1. monolayer HfSe2 on Cu(110): ML-r2SCAN+rVV10 unrelaxed work of separation W_sep 1.0 J m-2